# Learned estimates of DFT results for known or invented materials

Formula; Symmetry; Functional; net magnetic moment μ [μ_B/atom]
V3Te5; Fm-3m; ML-DFT (r2SCAN); 0.72
Ba₃MnPu₂O₉; P321; ML-DFT (r2SCAN); 0.28
Zn₅OS₄; P1; ML-DFT (r2SCAN); 0.00
Mn₂Zr₃S₈; C2/m; ML-DFT (r2SCAN); 0.00